Approximate values: calculated results with some random noise added.

For the electron barrier from AgNbO₃ into KTa₀.₅Nb₀.₅O₃ for the AgNbO₃–KTaₓNb₁₋ₓO₃ (x = 0.5) heterointerface on AgNbO₃(001) (remark: this method failed a lab check: barrier for electrons), the approximate dielectric-dependent hybrid+SOC value is 0.6 eV.
Note that the approximate HSE06 association energy for neutral pair from neutral constituents (positive means attraction) for a complex of substitutional Al and substitutional Mg in cubic diamond (carbon) is about 4.41 eV.
The approximate LDA (VASP, on a learned potential's structure, mesh ang: 31.5) value of the segregation energy normalised per defect for a Σ11(113) grain boundary in Rh with S for its roomy atom is -0.4 eV.
As for a complex of Hf at the Al position and N at the O position in alpha-alumina, the association energy for Hf_Al⁺ + N_O⁻ ⇌ (Hf_Al-N_O)⁰ (positive means attraction) with approximate PBE0 comes out at about 1.1 eV.
